Properties predicted by machine learning for materials that may not exist (not simulated directly).

[ML-r²SCAN] ScZr2Al2 (space group P4/mbm): estimated band gap = 0.00 eV
[ML-r2SCAN+rVV10] Ca2RuO7 (space group Cm, #8): estimated band gap = 0.46 eV